Properties predicted by machine learning for possibly hypothetical materials (not first-principles results)

ML-DFT (r2SCAN) gives TaPt₃ in contact with Cd₂SeTe (110) an interface energy E_int of 1.16 J/m^2. ML-DFT (r2SCAN) gives Zr₅Si₃ in contact with AlSb (110) an interface energy E_int of 0.86 J/m^2. ML-DFT (r2SCAN) predicts that Co₂Si in contact with ZnS (001) has an interface energy E_int of 1.72 J/m^2. ML-DFT (r2SCAN) gives NiAs₂ in contact with Si (110) an interface energy E_int of 0.73 J/m^2. ML-DFT (r2SCAN) predicts that TiNi in contact with diamond (100) has an interface energy E_int of 2.85 J/m^2. ML-DFT (r2SCAN) gives LaPt₅ in contact with AlN (10-10) an interface energy E_int of 1.65 J/m^2. ML-DFT (r2SCAN) predicts that CuSe2 on c-BN(001) has an interface energy E_int of 4.00 J/m^2. ML-DFT (r2SCAN) predicts that Pt₂Si in contact with ZnO (000-1) has an interface energy E_int of 0.21 J/m^2. ML-DFT (r2SCAN) predicts that YS in contact with GaAs (100) has an interface energy E_int of 0.19 J/m^2. ML-DFT (r2SCAN) predicts that TaNi₂Ga in contact with ZnO (000-1) has an interface energy E_int of -0.35 J/m^2. ML-DFT (r2SCAN) predicts that Ta in contact with ZnO (000-1) has an interface energy E_int of -2.78 J/m^2. ML-DFT (r2SCAN) predicts that NbH2 on CdTe(001) has an interface energy E_int of 0.98 J/m^2.